| Compound | Method | Remark | Formation energy [eV/atom] |
|---|---|---|---|
| a-Zn0.1Te0.9 | ML-r²SCAN+rVV10 | a learned potential made the glass | 0.04 |
| a-Si0.36B0.34N0.19H0.11 (2.204 g/cc) | ML-r²SCAN+rVV10 | a learned potential made the glass | -0.17 |
| amorphous Y48P26Zr20Ba6 oxide | ML-r²SCAN+rVV10 | a learned potential made the glass | -3.49 |
| amorphous Ge79Ga14Ti7 oxide | ML-r²SCAN+rVV10 | a learned potential made the glass | -1.83 |
| amorphous Fe39B35Co22Zr4 | ML-r²SCAN | a learned potential made the glass | -0.08 |
| a-Ta2O5-Lu2O3-CaO (21.4 mol% CaO and 18.7 mol% Lu2O3, balance Ta2O5) | ML-r²SCAN+rVV10 | a learned potential made the glass | -3.23 |
| a-Si0.56B0.23La0.21O0.76N0.68 | ML-r²SCAN+rVV10 | a learned potential made the glass | -2.15 |
| a-SiO2-B2O3-ZnO (24.7 mol% ZnO and 12.4 mol% B2O3, balance SiO2) | ML-r²SCAN+rVV10 | a learned potential made the glass | -2.62 |